| Crystal | Functional | Remark | Elastic modulus [GPa] |
|---|---|---|---|
| Ni0.55B0.36O0.06N0.03 glass (mass density 2.111 g cm⁻³) | ML-r²SCAN+rVV10 | a learned potential made the glass | 169 |
| Ti0.66Si0.29Ta0.05O2.02 glass | ML-r²SCAN+rVV10 | a learned potential made the glass | 92 |
| silicon zirconium oxynitride glass (Si0.83Zr0.17O0.301N1.133) | ML-r²SCAN+rVV10 | a learned potential made the glass | 196 |
| Zr0.76Bi0.24Ox glass | ML-r²SCAN+rVV10 | a learned potential made the glass | 109 |
| Al0.55Si0.31B0.07P0.07O1.72 glass | ML-r²SCAN+rVV10 | a learned potential made the glass | 92 |
| amorphous Pb51Te35H14 oxide | ML-r²SCAN+rVV10 | a learned potential made the glass | 29.5 |
| Ca0.53Al0.47O1.23 glass | ML-r²SCAN+rVV10 | a learned potential made the glass | 88 |
| Sn0.6Mg0.15Lu0.16Zn0.09O1.68 glass | ML-r²SCAN+rVV10 | a learned potential made the glass | 124 |
| boron aluminum lanthanum oxynitride glass (B0.65Al0.27La0.08O0.673N0.551) | ML-r²SCAN+rVV10 | a learned potential made the glass | 99 |
| Zr0.44As0.28Se0.28 glass | ML-r²SCAN+rVV10 | a learned potential made the glass | 76 |
| amorphous Sb57In21Si13La9 oxide | ML-r²SCAN+rVV10 | a learned potential made the glass | 86 |
| amorphous Ti84Fe16 oxide | ML-r²SCAN+rVV10 | a learned potential made the glass | 119 |
| Si0.28Te0.27Se0.24Ge0.21 glass | ML-r²SCAN+rVV10 | a learned potential made the glass | 27.5 |
| amorphous Ti39Si37Al24 oxide | ML-r²SCAN+rVV10 | a learned potential made the glass | 90 |
| Hf0.66Sc0.18Si0.16O1.91 glass | ML-r²SCAN+rVV10 | a learned potential made the glass | 133 |
| La0.74Zr0.19Hf0.07O1.63 glass | ML-r²SCAN+rVV10 | a learned potential made the glass | 90 |
| zinc indium gallium oxide glass (In/(Zn+In+Ga) = 0.09, Ga/(Zn+In+Ga) = 0.08) | ML-r²SCAN+rVV10 | a learned potential made the glass | 92 |
| amorphous Ta60Si30Mo10 oxide | ML-r²SCAN+rVV10 | a learned potential made the glass | 77 |
| zinc boron yttrium aluminum oxynitride glass (Zn0.76B0.12Y0.07Al0.05O0.975N0.096) | ML-r²SCAN+rVV10 | a learned potential made the glass | 90 |
| amorphous C41N27Hf21H11 at 2.864 g/cm³ | ML-r²SCAN+rVV10 | a learned potential made the glass | 325 |
| tantalum gallium oxynitride glass (Ta0.7Ga0.3O0.88N0.88) | ML-r²SCAN+rVV10 | a learned potential made the glass | 131 |
| boron aluminum oxynitride glass (B0.53Al0.47O1.286N0.143) | ML-r²SCAN+rVV10 | a learned potential made the glass | 94 |
| In0.57Zn0.33W0.1O1.48 glass | ML-r²SCAN+rVV10 | a learned potential made the glass | 97 |
| S0.5Zr0.29Zn0.21 glass | ML-r²SCAN+rVV10 | a learned potential made the glass | 77 |
| glassy Ni0.7Au0.17B0.13 | ML-DFT (r2SCAN) | a learned potential made the glass; the modulus is about 15% above a fully relaxed glass's | 99 |
| amorphous Ge33In15Se42As10 | ML-r²SCAN+rVV10 | a learned potential made the glass | 35.1 |
| Hf0.43Y0.33Sr0.24O1.59 glass | ML-r²SCAN+rVV10 | a learned potential made the glass | 104 |
| silicon boron oxynitride glass (Si0.9B0.1O0.294N1.104) | ML-r²SCAN+rVV10 | a learned potential made the glass | 219 |
| silicon aluminum tantalum oxynitride glass (Si0.48Al0.45Ta0.07O1.061N0.499) | ML-r²SCAN+rVV10 | a learned potential made the glass | 150 |
| C0.92N0.08 glass (mass density 3.220 g cm⁻³) | ML-r²SCAN+rVV10 | a learned potential made the glass | 719 |
| Se0.44Te0.25Sb0.17Ga0.14 glass | ML-r²SCAN+rVV10 | a learned potential made the glass | 22.3 |
| Al0.78Ta0.22Ox glass | ML-r²SCAN+rVV10 | a learned potential made the glass | 143 |